Predictions of a model fitted to DFT for known or invented materials (not first-principles results):

magnesium orthogermanate (Mg₂GeO₄) (Imma), N atom occupying an O lattice site (N_O); ML-r2SCAN with HSE06 band edges (remark: further charges may be stable); (1+/0) charge transition level above the VBM 1.31 eV
Ba₃In₂O₆ (I4/mmm), Pr atom occupying a Ba lattice site (Pr_Ba); ML-HSE (remark: further charges may be stable; 4f levels left out); (1+/0) charge transition level above the VBM 2.09 eV
CaTi₂ZnN₄ (P4/ncc), interstitial Li atom (Liᵢ); ML-DD-RSH-CAM (remark: further charges may be stable); (1+/0) charge transition level above the VBM 2.38 eV
Cu2TiSe3 (C2/m), As on Se's site; ML-r2SCAN with HSE06 band edges (remark: further charges may be stable); (1+/0) charge transition level above the VBM 0.01 eV
silicon carbide (SiC) (P3m1), Mg atom occupying a C lattice site (Mg_C); ML-DD-RSH-CAM (remark: further charges may be stable); (1+/0) charge transition level above the VBM 1.80 eV
SrZn₂Ge₇CN₁₂ (P6₃/mmc), Al atom occupying a Zn lattice site (Al_Zn); ML-HSE (remark: further charges may be stable); (1+/0) charge transition level above the VBM 3.19 eV
MnTl₂ZnC₆O₁₂ (P1̄), native Tl interstitial (Tlᵢ); ML-HSE (remark: further charges may be stable); (1+/0) charge transition level above the VBM 3.05 eV
NaSbS2 (C2/c), interstitial Sb; ML-r2SCAN with HSE06 band edges (remark: further charges may be stable); (1+/0) charge transition level above the VBM 0.49 eV
scandium borate (ScBO₃) (R3̄c), Be atom occupying a B lattice site (Be_B); ML-r2SCAN with HSE06 band edges (remark: further charges may be stable); (1+/0) charge transition level above the VBM 0.85 eV
SrSc2Te4 (Pnma), interstitial Sr; ML-r2SCAN+rVV10 with HSE06 band edges (remark: further charges may be stable); (1+/0) charge transition level above the VBM 1.06 eV
AgIn3As2Se2 (P-4m2), Dy on Ag's site; ML-HSE (remark: further charges may be stable; 4f levels left out); (1+/0) charge transition level above the VBM 0.53 eV
ordered inverse spinel magnesium orthotitanate, N atom occupying an O lattice site (N_O); ML-HSE (remark: further charges may be stable); (1+/0) charge transition level above the VBM 1.80 eV
RhSbAs (P2₁/c), interstitial H atom (Hᵢ); ML-r2SCAN with HSE06 band edges (remark: further charges may be stable); (1+/0) charge transition level above the VBM 0.51 eV
Ba₂HfTiO₆ (Fm3̄m), Pr atom occupying a Ba lattice site (Pr_Ba); ML-HSE (remark: further charges may be stable; 4f levels left out); (1+/0) charge transition level above the VBM 3.76 eV
CsYS₂ (R3̄m), S monovacancy (V_S); ML-HSE (remark: further charges may be stable); (1+/0) charge transition level above the VBM 2.92 eV
MgSnAsP (I2₁2₁2₁), Bi atom occupying a Sn lattice site (Bi_Sn); ML-DD-RSH-CAM (remark: further charges may be stable); (1+/0) charge transition level above the VBM 1.30 eV
Sm₂MgSnO₆ (P2₁/c), Mg monovacancy (V_Mg); ML-HSE (remark: further charges may be stable; 4f levels left out); (1+/0) charge transition level above the VBM 1.04 eV
strontium dialuminate (SrAl₄O₇) (Pmn2₁), native O interstitial (Oᵢ); ML-DD-RSH-CAM (remark: further charges may be stable); (1+/0) charge transition level above the VBM 2.45 eV
Cu₂OsN₄OF₇ (Cc), O monovacancy (V_O); ML-r2SCAN with HSE06 band edges (remark: further charges may be stable); (1+/0) charge transition level above the VBM 0.92 eV
barium fluoride (BaF₂) (Fm3̄m), S atom occupying a Ba lattice site (S_Ba); ML-r2SCAN with HSE06 band edges (remark: further charges may be stable); (1+/0) charge transition level above the VBM 3.04 eV
lanthanum copper oxyselenide (LaCuOSe) (P4/nmm), Pt atom occupying a La lattice site (Pt_La); ML-HSE (remark: further charges may be stable); (1+/0) charge transition level above the VBM 0.26 eV
GaAlO₃ (C2/m), Si atom occupying a Ga lattice site (Si_Ga); ML-r2SCAN with HSE06 band edges (remark: further charges may be stable); (1+/0) charge transition level above the VBM 5.09 eV
In₇GaSb₈ (F4̄3m), Sb-on-Ga antisite defect (Sb_Ga); ML-DD-RSH-CAM (remark: further charges may be stable); (1+/0) charge transition level above the VBM 0.39 eV
potassium beryllium phosphate (KBePO₄) (Pna2₁), Te atom occupying an O lattice site (Te_O); ML-r2SCAN with HSE06 band edges (remark: further charges may be stable); (1+/0) charge transition level above the VBM 2.19 eV